1. InLa on amorphous Al2O3: ML-DFT-r2SCAN (remark: a learned potential made the glass; this method failed a lab check) EWF 3.39 eV
2. crystalline Hf3ScN4 on amorphous ZrO2: ML-DFT-r2SCAN (remark: a learned potential made the glass; this method failed a lab check) EWF 3.43 eV
3. Ta3In on amorphous SiO2: ML-DFT-r2SCAN (remark: a learned potential made the glass; this method failed a lab check) EWF 4.14 eV
4. InNb3/Al2O3 interface: ML-DFT-r2SCAN (remark: a learned potential made the glass; this method failed a lab check) EWF 4.02 eV